Estimates for ideal, clean interfaces

La2SiO5(010)/CaO2(001) / surrogate r2SCAN+rVV10 / work of separation 0.68 J/m²
V8N(100)/cubic ZrO2(110) / surrogate r2SCAN+rVV10 (remark: this method failed a lab check: work of separation) / work of separation 2.6 J/m²
RuAl(110) coating on Mn5Si3-type Ti5Si3(10−10) / surrogate r2SCAN+rVV10 (remark: this method has passed no lab check, and failed one on pairs that react) / work of separation 4.9 J/m²
Fm-3m Co2MnSi(110) on I4/mmm TiAl3(112) / surrogate r2SCAN+rVV10 / work of separation 3.8 J/m²